Estimated by a model fitted to DFT

{"compound": "P4/mmm PdHg(110)/R-3m Bi(01-12) interface", "method": "ML-predicted r2SCAN+rVV10", "W_sep [J m-2]": 1.17}